Properties predicted by machine learning for real and hypothetical materials (not first-principles results):

Calculations on AuCo in contact with Al2O3, with 2 interfacial O atoms per nm² with ML-DFT-r2SCAN (remark: a learned potential made the glass; this method failed a lab check) yield a WF_eff of 5.34 eV.

With ML-r2SCAN with HSE06 band edges, we obtain for a missing Mg atom in C1 Mg1 N2 (space group Pna21) (in the growth that favours it most) (remark: further charges may be stable) a formation energy (E_F = E_g/2) of 3.00 eV.

With ML-r2SCAN+rVV10, we obtain for Cmc21 K2Se3(100) on I4/mmm Ca4Bi2O(001) (remark: this method failed a lab check) a work of interfacial separation of 0.56 J/m².

Calculations on As6 O24 Sn2 Zn7 (space group P-1) with ML-DFT-r2SCAN yield an estimated band gap E_g of 2.99 eV.